Approximate values from a learned model for materials that may not exist (not simulated directly).

Calculations on trigonal scandium barium arsenide ScBa3As2 (space group P-3m1, no. 164) with ML-r²SCAN yield a permittivity at 633 nm (ε1) of 6.3.
With ML-r²SCAN, we obtain for rhombohedral barium hafnium oxide Ba2Hf7O16 (space group R-3, no. 148) a hole mass (along c) of 4.1 m_e.
Calculations on tetragonal calcium magnesium palladium phosphide CaMgPd5P2 (space group P4/mmm, no. 123) with ML-r²SCAN yield a resistivity times mean free path along best axis of 23.8 ×10⁻¹⁶ Ω m².
Calculations on trigonal hafnium scandium nitride HfSc3N2 (space group P321, no. 150) with ML-r²SCAN yield a width of hyperbolic range of 0.000 eV.